We used a machine-learned model to estimate what the named method would give for every value below; these are not calculations or measurements. Some random noise has been added.

At the estimated r2SCAN level, the segregation energy (negative when the best interface site is more stable than a site inside the semiconductor) for H at an interstitial site at the SiGe(001) face beneath a layer of amorphous ScTaO4 (remark: an idealized interface; a learned potential made the glass) is about -0.8 eV.
Property: dopant segregation energy; system: one Sn atom in place of a host Ge atom at the plane of contact between Mo and Ge(001) (remark: an idealized interface); estimated r2SCAN value: -0.12 eV.
Estimated r2SCAN predicts the interface segregation energy (lowest-energy interface site minus semiconductor bulk site) for a single Mn interstitial where LaSi2 meets SiGe(001) (remark: an idealized interface) to be -1.57 eV.
For a system consisting of a single Cr interstitial at the interface between LaGa2 and Si(001) (remark: an idealized interface), the estimated r2SCAN dopant segregation energy (positive if the dopant prefers the semiconductor interior to every interface site) is -1.5 eV.
